Approximate values: calculated results with some random noise added.

Entry for a bilayer with In2Se3-oct on top of PtO₂: approximate r²SCAN+rVV10 with HSE06 band edges barrier height for electrons going from PtO₂ to In₂Se₃-oct = about -0.94 eV.
[approximate r²SCAN+rVV10 with HSE06 band edges] The barrier height for electrons going from HfNBr to TeO₂ for TeO2 on HfNBr is about 1.05 eV.
Result for a bilayer with GaS on top of SbI₃, approximate r²SCAN+rVV10 with HSE06 band edges level, barrier height for electrons going from SbI₃ to GaS: about 0.1 eV.
Note on a bilayer with MoSeTe on top of In2Se3-oct (remark: unreliable, as it has next to no gap): barrier height for electrons going from In₂Se₃-oct to MoSeTe with approximate r²SCAN+rVV10 with HSE06 band edges is about 1.41 eV.
Q: What is the approximate r²SCAN+rVV10 with HSE06 band edges barrier height for electrons going from LaOI to CdBr₂ for a bilayer with CdBr₂ on top of LaOI? A: -1.43 eV.
Next is a bilayer with Mo₀.₅W₀.₅Te₂ on top of HfSeS, where approximate r²SCAN+rVV10 with HSE06 band edges puts the barrier height for electrons going from HfSeS to Mo₀.₅W₀.₅Te₂ at 1.56 eV.
When a bilayer with MoSTe on top of MoTeSe is treated with approximate r²SCAN+rVV10 with HSE06 band edges, the barrier height for electrons going from MoTeSe to MoSTe is 0.41 eV.
Note on a bilayer with PtSSe on top of PtTe₂: barrier height for electrons going from PtTe₂ to PtSSe with approximate r²SCAN+rVV10 with HSE06 band edges is about 0.28 eV.
Checked the approximate r²SCAN+rVV10 with HSE06 band edges barrier height for electrons going from PdS₂ to GeS for a bilayer with GeS on top of PdS₂ and got 0.65 eV.
Entry for a bilayer with PbO on top of MoS₂: approximate r²SCAN+rVV10 with HSE06 band edges barrier height for electrons going from MoS₂ to PbO = 2.51 eV.
In this work, the barrier height for electrons going from Mo₀.₇₅W₀.₂₅S₂ to ZrSe₂ for a bilayer with ZrSe₂ on top of Mo₀.₇₅W₀.₂₅S₂ at the approximate r²SCAN+rVV10 with HSE06 band edges level is about -1.0 eV.
Approximate r²SCAN+rVV10 with HSE06 band edges barrier height for electrons going from HfSe₂ to WSeS for WSeS on HfSe2: about 0.80 eV.
The table lists the approximate r²SCAN+rVV10 with HSE06 band edges barrier height for electrons going from HfSe₂ to BiBrTe for a bilayer with BiBrTe on top of HfSe₂ as about 0.3 eV.
Estimated barrier height for electrons going from PtSe₂ to MoSSe for MoSSe on PtSe2 (approximate r²SCAN+rVV10 with HSE06 band edges): about -0.07 eV.
The approximate r²SCAN+rVV10 with HSE06 band edges number for the barrier height for electrons going from GaGeTe to MoSSe of MoSSe on GaGeTe is about -0.25 eV.
Turning to CF on MoTe2, the approximate r²SCAN+rVV10 with HSE06 band edges barrier height for electrons going from MoTe₂ to CF amounts to about -0.4 eV.
What does approximate r²SCAN+rVV10 with HSE06 band edges give for the barrier height for electrons going from PtSe₂ to MoSi₂N₄ of MoSi2N4 on PtSe2? 0.11 eV.
In this work, the barrier height for electrons going from WSe₂ to Mo₀.₇₅W₀.₂₅Se₂ for Mo0.75W0.25Se2 on WSe2 at the approximate r²SCAN+rVV10 with HSE06 band edges level is -0.2 eV.
